Task: estimate the ML-DFT (r2SCAN) result for the Hf_Nb + Nb_Hf antisite pair in HfNb<sub>3</sub>C<sub>4</sub> (hafnium niobium carbide) [Pm-3m, cubic] (charge: 0).
Answer: formation energy of a close antisite pair -0.18 eV

Q: What does ML-DFT (r2SCAN) give for LuGa3O6 [Aea2]?
A: The predicted band gap is 3.22 eV.